Estimated by a model fitted to DFT

compound; space group; case; functional; remark; result
hexagonal La2O3; -; C–N defect pair (C(La)–N(O)); ML-hybrid DFT (HSE06); shallow levels aren't counted; trap level Et − Ev (4−/6−) 4.7 eV
rutile TiO2; No. 136; Nb–Te defect pair (Nb(Ti)–Te(O)); ML-predicted hybrid DFT (HSE06); shallow levels aren't counted; trap level Et − Ev (7+/5+) 0.76 eV
AlAs; -; F–Si defect pair (F(As)–Si(Al)); ML-hybrid DFT (HSE06); shallow levels aren't counted; trap level Et − Ev (2+/+) 0.47 eV
HfZrO4; No. 7; Al–K defect pair (Al(Zr)–K(i)), an ordered alloy; ML-hybrid DFT (HSE06); shallow levels aren't counted; trap level Et − Ev (0/2−) 5.57 eV